Approximate values: calculated results with some random noise added.

The binding energy (positive if they attract) (Ga_Hf(+1) + Y_Zr(+1) → Ga_Hf–Y_Zr(+2)) that approximate PBE0 assigns to Ga on Hf's site next to Y on Zr's site in HfZrO4 (Pc, an ordered alloy) (remark: the host may rearrange around Ga_Hf–Y_Zr(+2); the host may rearrange around Ga_Hf(+1); the host may rearrange around Y_Zr(+1)) is about 1.17 eV.
Method: approximate PBE0; property: transition level above valence band (+1/0); structure: the Sr-Hf pair (Sr_La–Hf_La) in A-La₂O₃; value: 0.76 eV.
Approximate r²SCAN puts the free energy of segregation to grain boundaries for Si-doped Pt at 450 K at -0.99 eV.
Approximate HSE06 puts the binding energy (positive if they attract) (Fermi level at the conduction band's bottom) for Au on Si's site next to Se on Si's site in diamond cubic Si (Fd-3m) at about 1.47 eV.
Within approximate HSE06, the binding energy (positive if they attract) (between neutral defects) for Al on Ti's site next to Y on Ti's site in anatase TiO2 (I41/amd) comes to about 1.01 eV.
Based on approximate r²SCAN with HSE06 band edges, the hole barrier for the AlGaAs₂(110)–ScAs interface (remark: this method failed a lab check: a barrier's change between two contacts on one III–V crystal; this method failed a lab check: a barrier's change between two nitrides or other such compounds on Si or Ge) is estimated at 0.7 eV.
When the Ge₀.₂₅Si₀.₇₅–Si heterointerface, pseudomorphic on Si₀.₇₅Ge₀.₂₅(110) is treated with approximate HSE06+SOC, the hole barrier from the first layer into the second is about 0.3 eV.
Note on the H-Al pair (Hᵢ–Al_Zr) in m-O₂Zr: binding energy (positive if they attract) (Al_Zr(-1) + H_i(-1) → Al_Zr–H_i(-2)) with approximate HSE06 is -0.33 eV.
The approximate r²SCAN data give the segregation energy (from the interior of In0.5Ga0.5As) for Cd replacing Ga or In at the interface of In₀.₅Ga₀.₅As grown on InP(001) (0.72 x 10^14 cm^-2) as about 0.12 eV.
Density functional theory with approximate r²SCAN (Ansatz, on a learned potential's structure, mesh ang: 24) puts the segregation energy per defect for a Σ19(116) grain boundary in W with Cl for its roomy atom at -3.3 eV.
The approximate r²SCAN data give the migration barrier (in all three dimensions) for Vac_Mo-mediated Sn_Mo diffusion in bcc Mo (Im3̄m, #229) as about 2.0 eV.
Result for the AlN/GaN(0001) heterojunction with an interfacial As_N defect (0.71 x 10^14 cm^-2), approximate r²SCAN level, segregation energy (from the interior of AlN): -1.52 eV.
